{"formula": "orthorhombic ZnBi2O4", "sg": "Cmcm", "case": "at 300 K", "xc": "ML-r²SCAN+U", "median free path ℓ of the phonons that carry heat [nm]": 6.9}
{"formula": "monoclinic CaCdGeBiSe2I5", "sg": "Pc", "case": "at 300 K", "xc": "ML-r²SCAN+rVV10", "median free path ℓ of the phonons that carry heat [nm]": 8.9}
{"formula": "monoclinic Rb2InBr3", "sg": "C2/c", "case": "at 300 K", "xc": "ML-r²SCAN+rVV10", "median free path ℓ of the phonons that carry heat [nm]": 6.1}
{"formula": "triclinic Na2TiGe2O7", "sg": "P-1", "case": "at 300 K", "xc": "ML-r2SCAN", "median free path ℓ of the phonons that carry heat [nm]": 6.2}
{"formula": "orthorhombic MgMnHfSe4", "sg": "Imma", "case": "at 300 K", "xc": "ML-r2SCAN", "median free path ℓ of the phonons that carry heat [nm]": 58}
{"formula": "trigonal BaLi2Bi2", "sg": "P-3m1", "case": "at 300 K", "xc": "ML-r²SCAN+rVV10", "median free path ℓ of the phonons that carry heat [nm]": 33.0}
{"formula": "trigonal Mg2CoTe3", "sg": "P32", "case": "at 300 K", "xc": "ML-r²SCAN+rVV10", "median free path ℓ of the phonons that carry heat [nm]": 104}
{"formula": "tetragonal Na2SrV4O12", "sg": "P4/nbm", "case": "at 300 K", "xc": "ML-r2SCAN", "median free path ℓ of the phonons that carry heat [nm]": 11.4}
{"formula": "monoclinic Fr5InTe4", "sg": "C2", "case": "at 300 K", "xc": "ML-r2SCAN", "median free path ℓ of the phonons that carry heat [nm]": 10.0}
{"formula": "Sr5MgTa2PtO13", "sg": "P21/c", "case": "at 300 K", "xc": "ML-r2SCAN", "median free path ℓ of the phonons that carry heat [nm]": 17.5}
{"formula": "orthorhombic Ba4RaSi2N6", "sg": "Fddd", "case": "at 300 K", "xc": "ML-r2SCAN", "median free path ℓ of the phonons that carry heat [nm]": 4.2}
{"formula": "cubic K3BSe3", "sg": "P213", "case": "at 300 K", "xc": "ML-r²SCAN+rVV10", "median free path ℓ of the phonons that carry heat [nm]": 8.5}
{"formula": "rhombohedral magnesium hexafluorotitanate", "sg": "R-3", "case": "at 300 K", "xc": "ML-r2SCAN", "median free path ℓ of the phonons that carry heat [nm]": 7.1}
{"formula": "HgCd5S6", "sg": "C2/m", "case": "at 300 K", "xc": "ML-r2SCAN", "median free path ℓ of the phonons that carry heat [nm]": 15.4}
{"formula": "orthorhombic GdErO4", "sg": "P212121", "case": "at 300 K", "xc": "ML-r2SCAN", "median free path ℓ of the phonons that carry heat [nm]": 52}
{"formula": "Ca2CoWO6", "sg": "P21/c", "case": "at 300 K", "xc": "ML-r²SCAN+U", "median free path ℓ of the phonons that carry heat [nm]": 29.2}